These calculated values have been blurred a little, so none is exact

1. HfO2 (space group Pca21), Lu on Hf's site: approximate HSE06 (remark: the host may rearrange around Lu_Hf(+1)) (0/+) level's depth below the conduction band minimum 5.46 eV